These calculated values have been blurred a little, so none is exact

approximate hybrid DFT (HSE06) predicts that a complex of a C atom occupying a S lattice site and a vacancy on the W sublattice in 2H-tungsten disulphide has a transition level below conduction band (-1/-2) of 0.02 eV.
approximate hybrid DFT (HSE06) gives a complex of an Al atom occupying a Ge lattice site and a vacancy on the O sublattice in α-quartz germania a transition level below conduction band (0/-1) of 2.18 eV.
approximate hybrid DFT (HSE06) gives a complex of a vacancy on the O sublattice and H at an interstitial site in hafnon (hafnium orthosilicate) a transition level below conduction band (-2/-3) of 0.75 eV.
approximate hybrid DFT (HSE06) gives a complex of a Be atom occupying a Ga lattice site and H at an interstitial site in gallium(III) arsenide (remark: at or just beyond a band edge in HSE06) a transition level below conduction band (0/-2) of -0.53 eV.